Rough figures, taken from calculations and perturbed at random.

Question: For molybdenum hopping between interstitial positions in bulk 2H-WS2 (q = +1, unpaired electrons: 5) (remark: r2SCAN's barrier changed by -0.10 eV from the smaller supercell to the larger, so it may not be converged in the cell's size), what is the (0 0 1) in-plane migration barrier in approximate r2SCAN? Answer: about 0.08 eV.
For the grain boundary segregation free energy for Ta dissolved in Mo at 650 K, the approximate r2SCAN value is -0.24 eV.
If you need the ΔEm for 3D migration for gold hopping between interstitial positions in garnet Y3Al5O12 (q = -1) (remark: r2SCAN's barrier changed by +0.37 eV from the smaller supercell to the larger, so it may not be converged in the cell's size; In r2SCAN a form with the displaced host atom further from the guest, or the host further rearranged, lies up to 0.9 eV below the lowest compact form), approximate HSE06 gives about 1.0 eV.
System: trigonal CdAs2O6(10-11) covered by cubic InSb(110); functional: approximate r2SCAN+rVV10 with HSE06 band edges; electron barrier from CdAs2O6 into InSb: about -0.38 eV.
Density functional theory with approximate r2SCAN puts the binding energy Eb for C_O^{2+} + F_O^{+} ⇌ (C_O–F_O)^{3+} (> 0 is attractive) for a fluorine–carbon defect pair (F_O–C_O) in alpha-Al2O3 at about -0.29 eV.
For an interfacial Be_Ge or Be_Si defect in the Ge/Si(111) heterostructure (1.95×10¹⁴ atoms/cm²), approximate r2SCAN gives the energy of segregation from the germanium interior to the interface as 0.22 eV.
This section concerns Sc in Ni at 850 K, whose most negative segregation energy in approximate r2SCAN is -1.08 eV.
